Predictions of a model fitted to DFT:

Calculations on Pd$_{3}$IrHf$_{4}$ (I4/mmm) with ML-DFT-r2SCAN yield a maximum ρλ over the transport axes of 14.1 ×10⁻¹⁶ Ω m².